ML-r²SCAN with HSE06's shift gives non-crystalline B₀.₄₄Ca₀.₃₁Si₀.₂₅Ox (remark: a learned potential made the glass; this method failed a lab check) an estimated Tauc gap of 6.82 eV. ML-r²SCAN+rVV10 predicts that non-crystalline Si₀.₅Zn₀.₂₈Al₀.₂₂Ox (remark: a learned potential made the glass) has a Young's modulus (Y) of 78 GPa. ML-HSE06 hybrid DFT gives TmAsSe₂S₂ [P1̄, No. 2] a high-frequency dielectric constant ε∞ of 5.80. ML-r²SCAN+rVV10 gives ML α-In₂Se₃ (tetrahedral In down) contacted by Ca₂N a work per unit area to rigidly separate the interface of 3.06 J/m^2. ML-r2SCAN meta-GGA predicts that a (001)-oriented niobium monoarsenide surface [P4/nmm, No. 129] has a work function φ of 4.91 eV. ML-r2SCAN meta-GGA gives Ni₂Cu₇Zn₃ [I4/mmm, No. 139] a plasma frequency ωp of 6.55 eV. ML-r2SCAN meta-GGA predicts that a single iron impurity atom in iridium [Fm3̄m, No. 225] has a ΔH_sol (elemental solute reference) of -0.38 eV. ML-r²SCAN+D4 gives Bi₃AsS₆ [P2₁/m, No. 11] a bulk modulus of 30.3 GPa. ML-r²SCAN+rVV10 with HSE06 band edges gives a Pd₇Se₂(001) contact to BaSb₂O₆(112̄0), fit 3 (remark: this method failed a lab check) an electron Schottky barrier of 1.67 eV. ML-r²SCAN+rVV10 with HSE06 band edges predicts that ML PdS₂ contacted by Bi(0001) (remark: this method failed a lab check) has an electron Schottky barrier of 0.43 eV. ML-G0W0 with spin-orbit coupling gives ZnHgS₂ [Pna2₁, No. 33] an estimated bandgap of 1.76 eV. ML-r²SCAN+rVV10 gives CsK₃Mg₄P₄ [R3c, No. 161] an isotope-pure κph at T = 300 K, averaged over directions (BTE, r2SCAN) of 2.18 W m⁻¹ K⁻¹. ML-r²SCAN+rVV10 gives MgTe₂(110) covered by Ti₅Si₃(101̄0), fit 2 (remark: this method failed a lab check) an ideal work of separation (W_sep) of 2.53 J/m^2. ML-r²SCAN+rVV10 predicts that amorphous Co50Si40Pb10 oxide (remark: a learned potential made the glass) has a Young's modulus (Y) of 62 GPa. ML-r2SCAN meta-GGA gives Zn₂MnTe₃ [Cmc2₁, No. 36] a high-frequency dielectric constant ε∞ (r2SCAN) of 7.34. ML-r2SCAN meta-GGA predicts that Zr₄ZnIr [P4/mmm, No. 123] has an estimated bandgap of 0.00 eV. ML-HSE06 hybrid DFT gives B_O in Bi₂ZnZrO₆ [R3, No. 146] (remark: further charges may be stable) a (0/-) defect level above the top of the valence band of 2.71 eV. ML-r²SCAN with HSE06 band edges predicts that the TiOs/SiGe(001) contact (remark: this method failed a lab check) has an electron Schottky barrier of 0.52 eV. ML-DFT (PBEsol) gives Ir₅Pd₂₈Ru₄Pt₃₅ [Fmm2, No. 42] an electrical resistivity at 300 K of 34.9 micro-ohm cm. an ML model of a dielectric-dependent hybrid+SOC predicts that the Sr₀.₅Pb₀.₅Hf₀.₂₅Ti₀.₇₅O₃/AgNbO₃ heterojunction, (001) orientation, at the in-plane lattice constant of GdScO₃ (remark: this method failed a lab check) has a valence band discontinuity ΔEv (positive if higher in Sr₀.₅Pb₀.₅Hf₀.₂₅Ti₀.₇₅O₃) of 0.14 eV. ML-DD-RSH-CAM gives V_F in magnesium hexafluorostannate [R3̄, No. 148] (remark: further charges may be stable) a (0/-) defect level above the top of the valence band of 9.31 eV. ML-r2SCAN meta-GGA gives BeAl₂SiP₄ [I4̄2m, No. 121] a high-frequency dielectric constant ε∞ (r2SCAN) of 7.97. ML-r2SCAN meta-GGA predicts that Bi solute in Ni at 800 K has an intergranular segregation free energy of -1.14 eV. ML-r²SCAN+rVV10 with HSE06 band edges gives ML ZrSe₂ contacted by AuIn₂(111) (remark: this method failed a lab check) an electron Schottky barrier of 0.24 eV.